Learned estimates of DFT results (not simulated directly).

Calculations on Ca5Si2Ni3AsPt13 [C2] with ML-r²SCAN yield a lowest plasma frequency of 2.01 eV. With ML-r²SCAN, we obtain for PtGa2W6 [Immm] a lowest plasma frequency of 2.86 eV. Calculations on KAu [Cmcm] with ML-r²SCAN yield a lowest plasma frequency of 0.45 eV. With ML-r²SCAN, we obtain for LaMgFe3NiGe4 [P-31m] a lowest plasma frequency of 1.69 eV. Calculations on InPt5Mg4 [#123] with ML-r²SCAN yield a lowest plasma frequency of 5.91 eV. Calculations on YGaAu4 [P4/mmm] with ML-r²SCAN yield a lowest plasma frequency of 4.90 eV. With ML-r²SCAN, we obtain for SrZn2InPd2Au2 [P3m1] a lowest plasma frequency of 3.31 eV. With ML-r²SCAN, we obtain for Zr2Th3 [#12] a lowest plasma frequency of 3.60 eV. With ML-r²SCAN, we obtain for Pd3Au5 [Cmmm] a lowest plasma frequency of 6.14 eV. Calculations on Au3In3Zn8Ti14Sr3 [#7] with ML-r²SCAN yield a lowest plasma frequency of 0.70 eV. Calculations on Zn3Ga3Ni3As6Au2 [P4mm] with ML-r²SCAN yield a lowest plasma frequency of 1.79 eV. Calculations on LaPd6Mg [P4/mmm] with ML-r²SCAN yield a lowest plasma frequency of 3.48 eV.